Crystal; Space group; Theory; Long-wavelength refractive index
Ho₆Cd₃Co₂NiO₁₅; Pbcm; ML-r²SCAN+U shifted to the HSE06 gap; 2.02
ordered Ca₂Mg₀.₅Hg₀.₅As₂; Fdd2; ML-r²SCAN+rVV10 shifted to the HSE06 gap; 3.09